Machine-learning estimates, not calculations

Ti(0001) bonded to Si3N4(0001) (α-silicon nitride structure) by ML-estimated r2SCAN+rVV10 (remark: this method failed its lab check) => work of separation 4.13 J/m²
YScO3(100)/MoO3(100) by ML-estimated r2SCAN+rVV10 => work of separation 0.56 J/m²
Ca(111)/IrGe(001) by ML-estimated r2SCAN+rVV10 => work of separation 2.62 J/m²
HfB12(111)/rhombohedral LaAlO3(0001) by ML-estimated r2SCAN+rVV10 (remark: this method failed a lab check: work of separation) => work of separation 1.51 J/m²
NdMg2(100)/RbH(110) by ML-estimated r2SCAN+rVV10 (remark: this method failed a lab check: work of separation) => work of separation 0.87 J/m²
VRh3(110)/GaSb(110) by ML-estimated r2SCAN+rVV10 (remark: this method failed a lab check: work of separation) => work of separation 2.87 J/m²
Pt2Si3(10-10)/monoclinic HfO2(111) by ML-estimated r2SCAN+rVV10 (remark: this method failed a lab check: work of separation) => work of separation 1.13 J/m²
Cr(110) bonded to Sc2Si2O7(110) (thortveitite type) by ML-estimated r2SCAN+rVV10 (remark: this method failed a lab check: a work of adhesion's change between two substrates) => work of separation 1.33 J/m²